- Al3ZnPd4Sr2 (P-1, #2): ML-r2SCAN Young's modulus 59 GPa